Neural-network predictions (not calculations)

[ML-r2SCAN] Hf4Ru3Ta5 (Fm-3m): bulk modulus = 193 GPa
[ML-r2SCAN] ordered ZrSn0.5Ge1.5 (Pmma): bulk modulus = 108 GPa
[ML-r2SCAN] BeCdP4Si2 (I-4): bulk modulus = 89 GPa
[ML-r2SCAN] Hf2PPt8 (Amm2): bulk modulus = 231 GPa
[ML-r2SCAN] Lu4CdS7 (C2/m): bulk modulus = 70 GPa
[ML-r2SCAN] AuNi3Pt2Zn3 (P4_2/mnm): bulk modulus = 183 GPa
[ML-r2SCAN] AgAlY (Pnma): bulk modulus = 81 GPa
[ML-r2SCAN] AlPdRuZn (F-43m): bulk modulus = 197 GPa
[ML-r2SCAN] O4PdZr (P2/c): bulk modulus = 198 GPa
[ML-r2SCAN] Ta2TeTh (P4_2/n): bulk modulus = 109 GPa
[ML-r2SCAN+rVV10] Ca3(PO4)2 (R-3): bulk modulus = 105 GPa
[ML-r2SCAN+U] CrGdO6Te (Pban): bulk modulus = 160 GPa